- junction between InAlSb (18.75% In) and ZnCdS (37.5% Zn) grown on In0.8125Al0.1875As(110): ML-HSE06 + SOC (remark: this method failed a lab check) CBO (Zn0.375Cd0.625S − In0.1875Al0.8125Sb) -0.88 eV
- junction between InAlN (25% In) and InGaN (12.5% In) grown on In0.125Ga0.875N(0001): ML-HSE06 + SOC (remark: this method failed a lab check) CBO (In0.125Ga0.875N − In0.25Al0.75N) -0.47 eV
- junction between indium arsenide and In0.375Al0.25Ga0.375As grown on In0.375Al0.625As(001): ML-HSE06 + SOC (remark: this method failed a lab check) CBO (In0.375Al0.25Ga0.375As − InAs) 0.49 eV
- In0.375Ga0.625As/Al0.5Ga0.5As0.3125Sb0.6875 on InP(001): ML-HSE06 + SOC (remark: this method failed a lab check) CBO (Al0.5Ga0.5As0.3125Sb0.6875 − In0.375Ga0.625As) 1.00 eV
- junction between InGaAs (50% In) and InAlAs (25% In) grown on GaAs(001): ML-HSE06 + SOC (remark: this method failed a lab check) CBO (In0.25Al0.75As − In0.5Ga0.5As) 0.55 eV
- junction between InAlAs (75% In) and InAlP (25% In) grown on Al0.5625Ga0.4375P(001): ML-HSE06 + SOC (remark: this method failed a lab check) CBO (In0.25Al0.75P − In0.75Al0.25As) 0.20 eV
- junction between In0.0625Al0.625Ga0.3125Sb and InGaP (37.5% In) grown on InP(001): ML-HSE06 + SOC (remark: this method failed a lab check) CBO (In0.375Ga0.625P − In0.0625Al0.625Ga0.3125Sb) -0.38 eV
- In0.375Ga0.625As0.3125P0.6875/In0.75Al0.0625Ga0.1875As on InAs0.875Sb0.125(001): ML-HSE06 + SOC (remark: this method failed a lab check) CBO (In0.75Al0.0625Ga0.1875As − In0.375Ga0.625As0.3125P0.6875) -0.25 eV
- InAs0.75Sb0.25/AlAs on GaSb(001): ML-HSE06 + SOC (remark: this method failed a lab check) CBO (AlAs − InAs0.75Sb0.25) 0.74 eV
- junction between GaAsSb (75% Sb) and Al0.3125Ga0.6875As0.5625Sb0.4375 grown on InAs(001): ML-HSE06 + SOC (remark: this method failed a lab check) CBO (Al0.3125Ga0.6875As0.5625Sb0.4375 − GaAs0.25Sb0.75) 0.10 eV
- junction between In0.9375Al0.0625As0.875Sb0.125 and magnesium selenide grown on GaSb(001): ML-HSE06 + SOC (remark: this method failed a lab check) CBO (MgSe − In0.9375Al0.0625As0.875Sb0.125) 1.22 eV
- Si0.53125Ge0.46875/GaAs on Ge(110): ML-HSE06 + SOC (remark: this method failed a lab check) CBO (GaAs − Si0.53125Ge0.46875) 0.14 eV
- CdS0.625Se0.375/Al0.75Ga0.25As0.25Sb0.75 on InP(110): ML-HSE06 + SOC (remark: this method failed a lab check) CBO (Al0.75Ga0.25As0.25Sb0.75 − CdS0.625Se0.375) 0.94 eV
- AlAs0.9375Sb0.0625/GaAs0.5P0.5 on GaAs(110): ML-HSE06 + SOC (remark: this method failed a lab check) CBO (GaAs0.5P0.5 − AlAs0.9375Sb0.0625) 0.14 eV
- GaSb/GaAs0.0625Sb0.9375 on InP(001): ML-HSE06 + SOC (remark: this method failed a lab check) CBO (GaAs0.0625Sb0.9375 − GaSb) -0.05 eV
- In0.25Ga0.75Sb/In0.625Al0.375Sb on In0.875Ga0.125Sb(001): ML-HSE06 + SOC (remark: this method failed a lab check) CBO (In0.625Al0.375Sb − In0.25Ga0.75Sb) 0.50 eV
- junction between InGaP (56.25% In) and GaAsP (37.5% P) grown on GaAs(001): ML-HSE06 + SOC (remark: this method failed a lab check) CBO (GaAs0.625P0.375 − In0.5625Ga0.4375P) 0.10 eV
- Ge/Hg0.5Zn0.5S0.875Se0.125 on Si(001): ML-HSE06 + SOC (remark: this method failed a lab check) CBO (Hg0.5Zn0.5S0.875Se0.125 − Ge) -0.69 eV
- junction between silicon and HgZnS (37.5% Hg) grown on Ge(110): ML-HSE06 + SOC (remark: this method failed a lab check) CBO (Hg0.375Zn0.625S − Si) -0.31 eV
- junction between CdSTe (25% Te) and Zn0.4375Cd0.3125Mg0.25S0.375Se0.625 grown on GaSb(001): ML-HSE06 + SOC (remark: this method failed a lab check) CBO (Zn0.4375Cd0.3125Mg0.25S0.375Se0.625 − CdS0.75Te0.25) 0.41 eV
- junction between InAlSb (6.25% In) and InAlP (87.5% In) grown on AlAs0.5Sb0.5(001): ML-HSE06 + SOC (remark: this method failed a lab check) CBO (In0.875Al0.125P − In0.0625Al0.9375Sb) -0.45 eV
- In0.125Ga0.875As/In0.0625Al0.9375As on InP(001): ML-HSE06 + SOC (remark: this method failed a lab check) CBO (In0.0625Al0.9375As − In0.125Ga0.875As) 0.54 eV
- junction between gallium arsenide and InAlP (87.5% In) grown on GaAs0.9375Sb0.0625(110): ML-HSE06 + SOC (remark: this method failed a lab check) CBO (In0.875Al0.125P − GaAs) 0.11 eV
- junction between germanium and zinc sulfide grown on Si0.875Ge0.125(001): ML-HSE06 + SOC (remark: this method failed a lab check) CBO (ZnS − Ge) 0.09 eV